Estimates, from a fitted model

ML-estimated melting point of the silver rubidium iodide AgRbI₂ is 740 K at RT.
The accepted ML-estimated E_g of Tb(InO₂)₃ is 3.26 eV.
Li₀.₀₄₄Cu₀.₈₃₆Ag₀.₁InTe₂: ML-estimated heat conductivity = 1.6 W m⁻¹ K⁻¹
At room temperature the ML-estimated volume per atom V₀ of AgAs(MnSe3)2 is approximately 23 Å³/atom.